* barium yttrium oxide (BaY₂O₄) (space group Pnma), lanthanum at the barium position (La_Ba), at the chemical potential limit most favorable to the defect: ML-r2SCAN with HSE06 band edges (remark: further charges may be stable) formation energy with Fermi level in mid gap -1.51 eV
* YCuTe2 (space group P-3m1), at 300 K: ML-DFT (r2SCAN) isotopically pure lattice thermal conductivity 2.54 W/(m K)
* (104) Ca₂As₁₂N₂O₁₀F₃ surface (space group P4/mmm): ML-RPBE adsorption energy of O by RPBE 0.99 eV
* Ag₃PtIn₂Sn₂Se₈ (space group P4̄): ML-r2SCAN+rVV10 estimated band gap 0.00 eV
* hafnium diboride (HfB₂) (space group P6/mmm), boron interstitial migration, path: the easiest: ML-r2SCAN on a learned potential's paths migration barrier 0.47 eV
* Ba₂₄Zr₅MoO₃₆ (space group P3̄), zirconium vacancy diffusion, ion charge: 3, path: the easiest: ML-HSE06 on a learned potential's paths migration barrier 2.79 eV
* Sn2TeSe (space group Pm): ML-r2SCAN+rVV10 mean linear thermal expansion at 300 K 13.4 ppm/K
* RbInO₂ (space group R3̄m): ML-DFT (r2SCAN) static dielectric constant 10.8